Estimates, from a fitted model

# ML-estimated band gap E_g [eV]; ML-estimated Debye temperature [kelvin]
CeGeRbSe$_4$ = 2.1 168
Al$_{0.67}$AsGa$_{0.33}$ (F$\bar{4}$3m, No. 216) = 2.2 369
Ba0.02Sr0.98La2Te5O14 = 3.8 267
Mg$_{0.9}$Mn$_{0.1}$F$_2$ = 9.0 594
Bi$_3$Se$_{1.95}$Mo$_{0.05}$NO$_{11}$ = 3.5 226
Ba3NO14P5 = 6.6 368
KYTe$_{1.6}$W$_{0.4}$O$_6$ = 3.6 283
Cs$_4$I$_{12}$SnZn$_3$ = 2.6 109
Na$_2$P$_4$S$_{12}$Sr (P4/nbm, No. 125) = 3.1 240
Ga$_2$InSb$_3$ = 0.47 242
Ag$_3$Bi$_6$IS$_{10}$ = 0.8 181
Ca$_{0.6}$Sr$_{2.4}$FeWO$_7$ = 1.5 390
CsSmCdO3 = 3.6 271
Ga$_{4.386}$Cu$_{1.001}$Se$_{8.603}$O$_{0.01}$ = 1.7 241
KScSe$_2$ = 2.4 277
CsK$_3$Te$_5$Tl$_2$ (Cmcm, No. 63) = 0.9 124
CdF$_6$Rb$_4$ = 7.2 227
As$_2$FeO$_7$Sr = 2.8 368
I$_3$Ir = 1.5 127
GaSb$_{0.29}$As$_{0.71}$ = 0.9 316
TbFeTe3 = 0.14 187
BiSBr0.05Cl0.95 = 1.9 165
Cd$_{0.1}$Ga$_{0.8}$Sb$_{0.9}$Te$_{0.2}$ = 0.69 234
Ca$_5$Ge$_{1.94}$Si$_{0.06}$C$_2$O$_{13}$ = 5.7 457